Rough figures, taken from calculations and perturbed at random

According to approximate HSE06, Al on Hf's site next to F on O's site in HfO2 (Pca21) has a charge-state transition level (1+/0) referenced to the VBM of 0.43 eV.
At the approximate HSE06 level, C on O's site next to F on O's site in alpha-Al2O3 (R-3c) shows a charge-state transition level (3+/2+) referenced to the VBM of 2.35 eV.